Learned estimates of DFT results

We ran ML-r²SCAN+rVV10 on Zn(0001) bonded to CeO2(110) (fluorite type) (remark: this method failed a lab check) and found that its work of separation is 1.2 J/m².
We ran ML-DFT-r2SCAN on Ba2AgGa3 in Fmmm and found that its plasma frequency is 3.0 eV.
When the CaTiO3(010)/BaSe(100) heterojunction is calculated with ML-r²SCAN+rVV10 with HSE06 band edges, the valence offset (film less substrate) is -2.2 eV.
We ran ML-r²SCAN+rVV10 on a neutral missing Cu atom (v_Cu) in Cu2HgSnTeS3 in Cm (Cu-rich) and found that its defect formation energy is 0.4 eV.
We ran ML-DFT-r2SCAN on a neutral missing S atom (v_S) in LiCuHgTeS4 in I-4 (S-rich) and found that its defect formation energy is 1.0 eV.
When Ba2CdBi2Si3O12 in P-1 is calculated with ML-DFT-r2SCAN, the static permittivity is 14.
We ran ML-r²SCAN on a learned potential's paths on B migration by the vacancy mechanism in ScCr3B2Mo6 in P63/mmc (path: the easiest) and found that its migration barrier is 2.3 eV.
When Ca2InF8 in C2/m is calculated with ML-DFT-r2SCAN, the energy of formation is -3.3 eV per atom.